Estimated by a model fitted to DFT

crystal; method; remark; work of separation [J m-2]
rhombohedral Sb(01-15)/tetragonal Pt3Ge(211) interface; estimated r2SCAN+rVV10; -; 1.76
Ca(111)/Ta-terminated TaN(0001) (ε-TaN structure) interface; estimated r2SCAN+rVV10; this method has passed no lab check, and failed one on pairs that react; 3.02